# Values estimated by a neural network for real and hypothetical materials

Q: What does ML-r²SCAN+rVV10 with HSE06 band edges give for the MgTiO3(10−14)–CuPd(110) interface?
A: The Ec − EF at the interface is 1.5 eV.

Q: What does ML-PBEsol give for the monoclinic Ti3Pd4In2 (100) surface (C2/m)?
A: The E_vac − EF is 4.3 eV.

Task: estimate the ML-r²SCAN result for the orthorhombic SmCoGe2 (001) surface (Cmcm).
Answer: E_vac − EF 4.1 eV

Q: What does ML-r²SCAN give for a-SiO2 with a crystalline Be metal gate (remark: a learned potential made the glass)?
A: The ideal work of separation with unrelaxed surfaces is 1.1 J m-2.